Estimates, from a fitted model

ML-estimated energy gap [eV]:
K2In3AgS6 | 2.3
Zn0.3Mn0.7Ga2Se4 | 2.5
CsP0.97Ge0.03Se2 [Pbca] | 1.9
Yb3ScBiP9O30 | 3.9
FeZnAsO | 0.50
KLaSiS4 | 3.9
Li2CdGe0.9Sn0.1S4 | 3.1
Tl0.08Cs0.92I | 5.0
Al0.86Ga0.14As | 2.2
Ca0.93Fe0.07O | 4.2
LaSi3H3S6 | 3.7
Sm4S3O4 | 2.6
Cs2MgSn2.85Ge0.15Se8 | 2.0
V3In2BO12 | 2.9
SrSnHgSe4 | 2.1
Sc3CrCoS7 | 0.9
La0.89Y0.11H3 | 2.0
Sn2P2S5.95Te0.05 | 2.4
potassium plumbite (K2PbO2) | 2.5
cubic LiCu3Ti0.94Sb0.06Te4 [P-43m, no. 215] | 1.3
Ba2YVO6 | 2.7
Al0.33Ga0.67AgTe2 | 1.6
GeSb1.98Bi0.02Te4 | 0.37
Cs2.94Rb0.06Bi2Br9 | 2.6
NdCl0.48Te1.52 | 1.0
SnP1.96Te0.04S6 | 2.2
Cs3Nd4Si2S8Cl7 | 3.7
CdS0.11Te0.89 | 1.4
Pt2Te3O8 | 2.4
K2Gd4Na4S9 | 3.3
RbLa(TeO3)2 | 3.7
Tl2Si(AsSe3)2 | 1.5